1. PbI₂ (0001) [P6₃mc] [4H polytype] covered by NdMg₂ (111) [Fd3̄m]: ML-r2SCAN+rVV10 with HSE06 band edges (remark: this method failed a lab check; 4f levels left out) Ec − EF at the interface 0.14 eV
2. Bi₂Te₂Se (0001) [R3̄m] covered by Co₂Si (001) [Pnma]: ML-r2SCAN+rVV10 with HSE06 band edges (remark: this method failed a lab check) Ec − EF at the interface -0.63 eV
3. TiCoSb (110) [F4̄3m] covered by TiRu (110) [Pm3̄m]: ML-r2SCAN+rVV10 with HSE06 band edges (remark: this method failed a lab check) Ec − EF at the interface 0.56 eV
4. AlAs (110) [F4̄3m] covered by VN (100) [Fm3̄m]: ML-r2SCAN+rVV10 with HSE06 band edges (remark: this method failed a lab check) Ec − EF at the interface 0.99 eV
5. Ba₂PdF₆ (111) [Cmce] covered by Ag (111) [Fm3̄m]: ML-r2SCAN+rVV10 with HSE06 band edges (remark: this method failed a lab check) Ec − EF at the interface 1.52 eV
6. SrMg₂Bi₂ (0001) [P3̄m1] covered by Ho (101̄0) [P6₃/mmc]: ML-r2SCAN+rVV10 with HSE06 band edges (remark: this method failed a lab check; 4f levels left out) Ec − EF at the interface 0.25 eV
7. ZnIn₂Se₄ (001) [I4̄] covered by FePt (001) [P4/mmm]: ML-r2SCAN+rVV10 with HSE06 band edges (remark: this method failed a lab check) Ec − EF at the interface 0.63 eV
8. SrBiO₃ (011) [P2₁/c] covered by NbRu (101) [P4/mmm]: ML-r2SCAN+rVV10 with HSE06 band edges (remark: this method failed a lab check) Ec − EF at the interface -0.09 eV
9. SrO (100) [Fm3̄m] covered by Hf₃AlN (001) [Cmcm], lattice match 2: ML-r2SCAN+rVV10 with HSE06 band edges (remark: this method failed a lab check) Ec − EF at the interface 0.57 eV
10. LiF (100) [Fm3̄m] covered by MoC (101̄0) [P6̄m2]: ML-r2SCAN+rVV10 with HSE06 band edges (remark: this method failed a lab check) Ec − EF at the interface 5.58 eV
11. Ge (100) [Fd3̄m] covered by PtSi (100) [Pnma]: ML-r2SCAN+rVV10 with HSE06 band edges (remark: this method failed a lab check) Ec − EF at the interface 0.71 eV
12. P4/mmm TiAlN2(001) [rock salt (100)] on I-42m Cu2CdGeTe4(001): ML-r2SCAN+rVV10 with HSE06 band edges (remark: this method failed a lab check) Ec − EF at the interface 0.21 eV